Machine-learning estimates, not calculations

crystal; functional; work of separation per unit area [J m-2]
P42/mnm ZnF2(100) on Pn-3m SiC2N4(100); estimated r²SCAN+rVV10; 1.3